K2Sn(NH2)6 (space group R-3) by ML-r2SCAN shifted to the HSE06 gap -> photon energy at which the direct absorption coefficient reaches 1 μm⁻¹ 4.10 eV
MgZr(GaO<sub>3</sub>)<sub>2</sub> (space group R-3) by ML-r2SCAN shifted to the HSE06 gap -> photon energy at which the direct absorption coefficient reaches 1 μm⁻¹ 5.94 eV
Na<sub>2</sub>UPuF<sub>8</sub> (space group Pmmm) by ML-r2SCAN shifted to the HSE06 gap -> photon energy at which the direct absorption coefficient reaches 1 μm⁻¹ 1.85 eV
Na6CaI8 (space group Fm-3m) by ML-r2SCAN+rVV10 shifted to the HSE06 gap -> photon energy at which the direct absorption coefficient reaches 1 μm⁻¹ 5.02 eV
C20H12AgN3O3 (space group P-1) by ML-r2SCAN+rVV10 shifted to the HSE06 gap -> photon energy at which the direct absorption coefficient reaches 1 μm⁻¹ 3.02 eV
CsHoS2 (space group P63/mmc) by ML-r2SCAN+rVV10 shifted to the HSE06 gap -> photon energy at which the direct absorption coefficient reaches 1 μm⁻¹ 3.76 eV
CdFeSi<sub>2</sub>O<sub>6</sub> (space group C2/c) by ML-r2SCAN+U shifted to the HSE06 gap -> photon energy at which the direct absorption coefficient reaches 1 μm⁻¹ 3.84 eV
H<sub>24</sub>C<sub>5</sub>N<sub>10</sub>O<sub>6</sub> (space group P-4) by ML-r2SCAN+rVV10 shifted to the HSE06 gap -> photon energy at which the direct absorption coefficient reaches 1 μm⁻¹ 6.84 eV
SrLaAlTiO6 (space group I-4) by ML-r2SCAN shifted to the HSE06 gap -> photon energy at which the direct absorption coefficient reaches 1 μm⁻¹ 4.61 eV
Ag<sub>3</sub>IBr<sub>2</sub> (space group Imm2) by ML-r2SCAN+rVV10 shifted to the HSE06 gap -> photon energy at which the direct absorption coefficient reaches 1 μm⁻¹ 2.37 eV
Na<sub>4</sub>Ga<sub>3</sub>Ti<sub>3</sub>O<sub>12</sub>I (space group P-43n) by ML-r2SCAN shifted to the HSE06 gap -> photon energy at which the direct absorption coefficient reaches 1 μm⁻¹ 4.95 eV
Zn2Al2O5 (space group C2/m) by ML-r2SCAN shifted to the HSE06 gap -> photon energy at which the direct absorption coefficient reaches 1 μm⁻¹ 4.93 eV